Estimated by a model fitted to DFT

## 4H-SiC, vacancy-mediated vanadium diffusion on the Si sublattice, q=0
ML-predicted DFT (r2SCAN) results
migration barrier: 5.08 eV